# A fitted model's guesses for known or invented materials (not simulated directly)

Within ML-HSE06+SOC, Al0.0625Ga0.9375N/In0.25Al0.75N on ZnO(0001) (remark: this method failed a lab check) is found to have a valence band offset of Al0.0625Ga0.9375N with respect to In0.25Al0.75N of 0.2 eV. the MgS1−xTex (x = 0.625)/AlSb heterojunction, coherently strained to (001)-oriented GaSb was studied in ML-HSE06+SOC (remark: this method failed a lab check), where its valence band offset of MgS0.375Te0.625 with respect to AlSb equals -1.4 eV. In0.375Al0.625As/In0.4375Ga0.5625As on In0.625Al0.375As(001) was studied in ML-HSE06+SOC (remark: this method failed a lab check), where its valence band offset of In0.375Al0.625As with respect to In0.4375Ga0.5625As equals -0.3 eV. the InAs1−xPx (x = 0.25)/MgS1−xTex (x = 0.125) heterojunction, coherently strained to (001)-oriented In0.75Al0.25As was studied in ML-HSE06+SOC (remark: this method failed a lab check), where its valence band offset of InAs0.75P0.25 with respect to MgS0.875Te0.125 equals 1.3 eV. Within ML-HSE06+SOC, In0.8125Ga0.1875As/GaAs0.8125Sb0.1875 on InP(001) (remark: this method failed a lab check) is found to have a valence band offset of In0.8125Ga0.1875As with respect to GaAs0.8125Sb0.1875 of -0.2 eV. the Si1−xGex (x = 0.1875)/Si1−xGex (x = 0.21875) heterojunction, coherently strained to (001)-oriented Ge was studied in ML-HSE06+SOC (remark: this method failed a lab check), where its valence band offset of Si0.8125Ge0.1875 with respect to Si0.78125Ge0.21875 equals 0.0 eV. the MgS/AlAs1−xPx (x = 0.4375) heterojunction, coherently strained to (110)-oriented GaAs was studied in ML-HSE06+SOC (remark: this method failed a lab check), where its valence band offset of MgS with respect to AlAs0.5625P0.4375 equals -2.1 eV. Within ML-HSE06+SOC, the Si0.125Ge0.8125Sn0.0625/GaAs1−xPx (x = 0.1875) heterojunction, coherently strained to (001)-oriented AlP (remark: this method failed a lab check) is found to have a valence band offset of Si0.125Ge0.8125Sn0.0625 with respect to GaAs0.8125P0.1875 of 0.8 eV.